Surrogate-model predictions for real and hypothetical materials

amorphous Si92Ti8 oxynitride with 8% N
functional: ML-DFT-r2SCAN
remark: a learned potential made the glass
E_form: -2.8 eV atom⁻¹